{"formula": "non-crystalline SiO2–PbO (60 mol% SiO2, 40 mol% PbO)", "xc": "ML-r²SCAN with HSE06's shift", "remark": "a learned potential made the glass; this method failed a lab check", "estimated Tauc gap [eV]": 4.20}